A fitted model's guesses for materials that may not exist (not simulated directly):

At the ML-r²SCAN level, the interface between ZrPt3 and ZnO(10-10) shows an interface energy per unit area of 0.54 J m-2.
At the ML-r²SCAN level, Nb2Se3 on CdZnTe2(001) shows an interface energy per unit area of 0.61 J m-2.
According to ML-r²SCAN, the interface between ScSe and InAlAs2(001) has an interface energy per unit area of 0.04 J m-2.
At the ML-r²SCAN level, the interface between NiP and AlP(001) shows an interface energy per unit area of 1.27 J m-2.
According to ML-r²SCAN, the interface between Zr2Co and 6H-SiC(0001) has an interface energy per unit area of 0.88 J m-2.
At the ML-r²SCAN level, the interface between MgPd and AlGaN2(000-1) shows an interface energy per unit area of 1.77 J m-2.
At the ML-r²SCAN level, the interface between BaSi and ZnS(110) shows an interface energy per unit area of -1.47 J m-2.
At the ML-r²SCAN level, the interface between PdGa and 3C-SiC(110) shows an interface energy per unit area of 2.16 J m-2.
According to ML-r²SCAN, the interface between Ti3Sb and AlP(110) has an interface energy per unit area of 0.19 J m-2.
At the ML-r²SCAN level, the interface between Hf4CuSi4 and Ga2AsSb(001) shows an interface energy per unit area of 0.67 J m-2.
At the ML-r²SCAN level, the interface between ScB2 and InP(110) shows an interface energy per unit area of 0.88 J m-2.
At the ML-r²SCAN level, the interface between Ta3Au and GaN(0001) shows an interface energy per unit area of 0.74 J m-2.
At the ML-r²SCAN level, ZrC on GaAs(110) shows an interface energy per unit area of 0.34 J m-2.
At the ML-r²SCAN level, the interface between Ag and β-Ga2O3(010) shows an interface energy per unit area of 1.97 J m-2.
According to ML-r²SCAN, the interface between RuO2 and Si(111), with segregated Ge has an interface energy per unit area of -4.60 J m-2.
According to ML-r²SCAN, the interface between CuAl and β-Ga2O3(-201) has an interface energy per unit area of -2.70 J m-2.